Estimates, from a fitted model

# ML-estimated Debye temperature [K]; ML-estimated thermal conductivity λ [W/mK]; ML-estimated highest Γ-point phonon frequency [THz]; ML-estimated volume per atom [Å^3]
BaSi3Cu: 408 31.7 11 19.67
Pb1.78P0.22Ag: 122 11.6 5.5 25.2
Nb0.85Tm0.15: 242 18.4 6.9 19.44
NiCo2Ti: 462 46.0 8.1 11.75
CaCu1.674Ag0.186P2: 333 15.9 11 16.39
Pd2GaLi: 284 87 12 13.51
Sn0.8Pb1.2YCu3O6.85: 348 1.71 20 13.00
Ta2V2.9Si1.1: 398 14.3 12 14.72
Nd2Ni2Sn: 234 13.7 5.9 21.3
CeTiAs12Pd3Ru4: 317 2.30 9.5 17.46
niobium dicarbide: 841 61 25 9.68
Al7K (R-3m): 407 28.7 11 21.2
Bi2Be3: 233 7.1 15 18.75
diiron triselenide: 214 3.04 8.3 18.20
Nb4AlMn2N7: 567 12.9 22 10.62
calcium dioxide: 556 5.5 27 12.15
B3Sb7: 272 15.7 16 21.7
PAu2: 170 24.8 8.8 17.90
Te4Ir2O: 201 4.45 12 22.3
Be2Si: 959 41.9 16 11.67
CaSe0.2O0.8: 492 7.8 12 16.38
Sr2Si5Au2: 343 25.7 11 19.82
NbPd2B1.52Ge0.48: 355 13.2 19 12.42
Si3Al: 522 32.4 14 18.15